Approximate values from a learned model for real and hypothetical materials

At the ML-r2SCAN shifted to the HSE06 gap level, tetragonal Li2TlGaO4 (#121) shows a birefringence at 589 nm of 0.050.

At the ML-r2SCAN+U level, monoclinic Ca3BiFeO6 (#15) shows a distance to the next valence band of its spin of 0.016 eV.